crystal & method & ideal work of separation (unrelaxed) [J/m²] \\
\hline
SnSe monolayer/RuAl(110) interface & ML-r2SCAN+rVV10 & 2.73 \\
monolayer HfS2 on ZrSiSe & ML-r2SCAN+rVV10 & 0.25 \\
WSSe monolayer (Se side down)/Y(0001) interface & ML-r2SCAN+rVV10 & 1.45 \\
ZrNCl monolayer/Nb$_{2}$CS$_{2}$ interface & ML-r2SCAN+rVV10 & 0.25 \\
MoS$_{2}$ monolayer/TiC(100) interface & ML-r2SCAN+rVV10 & 0.47 \\
monolayer GaS on Tl(0001) & ML-r2SCAN+rVV10 & 0.32 \\
MoS$_{2}$ monolayer/PtTe interface & ML-r2SCAN+rVV10 & 0.33 \\
WS$_{2}$ monolayer/CoSi$_{2}$(110) interface & ML-r2SCAN+rVV10 & 0.45 \\
monolayer MoSSe (Se side down) on Au(111) & ML-r2SCAN+rVV10 & 0.63 \\
monolayer MoS2 on graphite & ML-r2SCAN+rVV10 & 0.34 \\
monolayer PtTe2 on Pt(100) & ML-r2SCAN+rVV10 & 2.09 \\
monolayer HfSe2 on TiS2 & ML-r2SCAN+rVV10 & 0.24 \\